Task: estimate the ML-HSE06 + SOC result for In0.6875Al0.3125Sb/In0.625Al0.375Sb on InP(001) (remark: this method failed a lab check).
Answer: hole barrier from the first layer into the second 0.06 eV

Task: estimate the ML-r2SCAN+rVV10 result for Sc2AlGaO6 (P21/c).
Answer: bulk modulus 226 GPa

Task: estimate the ML-r2SCAN with HSE06 band edges result for FeGe on top of diamond(111) (remark: this method failed a lab check).
Answer: electron barrier 4.14 eV

Task: estimate the ML-DFT (r2SCAN) result for YMg₄Ag₂ (Cmmm).
Answer: energy of formation -0.14 eV/atom

Q: What does ML-DFT (r2SCAN) give for melt-quenched amorphous TiGaBC (atomic ratio Ti:Ga:B:C = 54:10:31:5) (remark: a learned potential made the glass; the modulus is about 15% above a fully relaxed glass's)?
A: The Young's modulus is 179 GPa.

Q: What does ML-r2SCAN with HSE06 band edges give for Li on Be's site in ZnBeSe2 (I-42d) (remark: further charges may be stable)?
A: The transition level above valence band (0/-1) is 0.23 eV.

Q: What does ML-r2SCAN+rVV10 give for amorphous Ti68Hf20Bi12 oxide (remark: a learned potential made the glass)?
A: The Young's modulus is 118 GPa.

Task: estimate the ML-r2SCAN+rVV10 result for bilayer ZnGa2S4 (remark: this method failed a lab check).
Answer: work of separation 0.383 J/m²